Calculated results with some random noise added

Calculations on the fluorine interstitial next to hafnium at the silicon position (Fᵢ–Hf(Si)) in alpha-quartz SiO₂ with approximate HSE06 (remark: the host may rearrange around Hf_Si–F_i(0); Hf_Si–F_i can rearrange into a lower defect; F_i can rearrange into a lower defect) yield a binding energy of the complex (neutral pair from neutral constituents, positive if bound) of 0.41 eV. Calculations on an oxygen vacancy next to carbon at the oxygen position (V(O)–C(O)) in α-Al₂O₃ (No. 167) with approximate HSE06 (remark: C_O–v_O(+6) can rearrange into a lower defect; the host may rearrange around C_O–v_O(+6); C_O–v_O(+6) may not be converged; C_O(+4) may not be converged) yield a binding energy of the complex ((C(O)–V(O))⁶⁺ from C(O)⁴⁺ + V(O)²⁺, positive if bound) of -1.85 eV. Calculations on Al on Sn's site next to Ta on Sn's site in rutile SnO2 (P42/mnm) with approximate HSE06 yield a binding energy of the complex ((Al(Sn)–Ta(Sn))⁰ from Al(Sn)⁻ + Ta(Sn)⁺, positive if bound) of 0.73 eV. Calculations on a tellurium vacancy next to phosphorus at the tellurium position (V(Te)–P(Te)) in CdTe with approximate HSE06 yield a binding energy of the complex ((P(Te)–V(Te))⁺ from P(Te)⁻ + V(Te)²⁺, positive if bound) of 0.37 eV. Calculations on O on N's site next to a vacancy of B in BN (F-43m) with approximate HSE06 yield a binding energy of the complex ((O(N)–V(B))⁻ from O(N)⁺ + V(B)²⁻, positive if bound) of 3.52 eV. Calculations on hafnium at the indium position next to aluminum at the gallium position (Hf(In)–Al(Ga)) in InGaZnO₄ (No. 10) (ordered alloy phase) with approximate HSE06 yield a binding energy of the complex ((Al(Ga)–Hf(In))⁺ from Al(Ga)⁰ + Hf(In)⁺, positive if bound) of 0 eV. With approximate HSE06, we obtain for the fluorine interstitial next to germanium at the gallium position (Fᵢ–Ge(Ga)) in GaN (remark: F_i can rearrange into a lower defect) a binding energy of the complex ((Ge(Ga)–Fᵢ)²⁺ from Ge(Ga)⁺ + Fᵢ⁺, positive if bound) of -0.8 eV. Calculations on Sc on Si's site next to interstitial C in 4H-SiC (P63mc) with approximate HSE06 yield a binding energy of the complex ((Sc(Si)–Cᵢ)⁰ from Sc(Si)⁻ + Cᵢ⁺, positive if bound) of 1.2 eV. Calculations on tantalum at the hafnium position next to tin at the hafnium position (Ta(Hf)–Sn(Hf)) in monoclinic HfO₂ (No. 14) with approximate HSE06 yield a binding energy of the complex ((Sn(Hf)–Ta(Hf))⁺ from Sn(Hf)⁰ + Ta(Hf)⁺, positive if bound) of 0.39 eV. With approximate HSE06, we obtain for F on O's site next to In on Sn's site in α-SnO (P4/nmm) a binding energy of the complex (neutral pair from neutral constituents, positive if bound) of 1.13 eV. Calculations on the fluorine interstitial next to bismuth at a substitutional site (Fᵢ–Bi(Si)) in Si with approximate HSE06 yield a binding energy of the complex ((Bi(Si)–Fᵢ)⁰ from Bi(Si)⁺ + Fᵢ⁻, positive if bound) of 0.94 eV. With approximate HSE06, we obtain for the hydrogen interstitial next to the fluorine interstitial (Hᵢ–Fᵢ) in bixbyite In₂O₃ (remark: F_i can rearrange into a lower defect) a binding energy of the complex (n-type limit, E_F = E_c, positive if bound) of 1.44 eV. With approximate HSE06, we obtain for lanthanum at the hafnium position next to gallium at the hafnium position (La(Hf)–Ga(Hf)) in HfZrO₄ (No. 7) (ordered alloy phase) (remark: the host may rearrange around Ga_Hf–La_Hf(+1); a lower state of Ga_Hf–La_Hf(+1) may be missing; the host may rearrange around La_Hf(+1)) a binding energy of the complex ((Ga(Hf)–La(Hf))⁺ from Ga(Hf)⁰ + La(Hf)⁺, positive if bound) of 1.75 eV. Calculations on yttrium at the lanthanum position next to hafnium at the lanthanum position (Y(La)–Hf(La)) in A-La₂O₃ with approximate HSE06 yield a binding energy of the complex ((Hf(La)–Y(La))⁻ from Hf(La)⁻ + Y(La)⁰, positive if bound) of 0.41 eV. With approximate HSE06, we obtain for the fluorine interstitial next to germanium at the zirconium position (Fᵢ–Ge(Zr)) in monoclinic ZrO₂ (No. 14) (remark: Ge_Zr–F_i can rearrange into a lower defect; the host may rearrange around F_i(0); F_i can rearrange into a lower defect) a binding energy of the complex (neutral pair from neutral constituents, positive if bound) of 0.04 eV. With approximate HSE06, we obtain for Ti on Ga's site next to Zn on Ga's site in β-Ga2O3 (C2/m) a binding energy of the complex ((Ti(Ga)–Zn(Ga))²⁺ from Ti(Ga)⁺ + Zn(Ga)⁺, positive if bound) of -0.31 eV. Calculations on a native fluorine interstitial next to yttrium at the calcium position (Fᵢ–Y(Ca)) in fluorite CaF₂ with approximate HSE06 yield a binding energy of the complex (E_F = E_v + E_g/2, positive if bound) of 0.35 eV. Calculations on Mg on Si's site next to Mg on Si's site in β-Si3N4 (P63/m) with approximate HSE06 (remark: the host may rearrange around Mg_Si–Mg_Si(+1); a lower state of Mg_Si–Mg_Si(+1) may be missing) yield a binding energy of the complex ((Mg(Si)–Mg(Si))⁺ from Mg(Si)⁰ + Mg(Si)⁰ + h⁺, positive if bound) of 1.97 eV. With approximate HSE06, we obtain for tin at the indium position next to silicon at the indium position (Sn(In)–Si(In)) in CuAu-I ordered InGaAs₂ (No. 115) (ordered alloy phase) a binding energy of the complex (neutral pair from neutral constituents, positive if bound) of -0.46 eV. With approximate HSE06, we obtain for a nitrogen vacancy next to carbon at the nitrogen position (V(N)–C(N)) in AlN a binding energy of the complex ((C(N)–V(N))⁰ from C(N)⁻ + V(N)⁺, positive if bound) of 1.01 eV. With approximate HSE06, we obtain for tin at a substitutional site next to tin at a substitutional site (Sn(C)–Sn(C)) in diamond (C) (remark: Sn_C–Sn_C(-2) may not be converged) a binding energy of the complex ((Sn(C)–Sn(C))²⁻ from Sn(C)⁰ + Sn(C)⁰ + 2 e⁻, positive if bound) of -3.19 eV. Calculations on phosphorus at the silicon position next to aluminum at the silicon position (P(Si)–Al(Si)) in hafnon (HfSiO₄) with approximate HSE06 yield a binding energy of the complex ((Al(Si)–P(Si))⁺ from Al(Si)⁰ + P(Si)⁺, positive if bound) of 0.29 eV. Calculations on Al on Sc's site next to a vacancy of O in cubic Sc2O3 (Ia-3) with approximate HSE06 yield a binding energy of the complex ((Al(Sc)–V(O))⁰ from Al(Sc)⁰ + V(O)⁰, positive if bound) of -0.1 eV. Calculations on silicon at the zinc position next to indium at the zinc position (Si(Zn)–In(Zn)) in ZnO with approximate HSE06 yield a binding energy of the complex (neutral pair from neutral constituents, positive if bound) of -1.18 eV.